Learned estimates of DFT results

Calculations on the copper cadmium manganese oxide Cu2CdMn3O8 (space group P4_332) with ML-r²SCAN+rVV10 yield a mean electron mass of 1.17 m_e.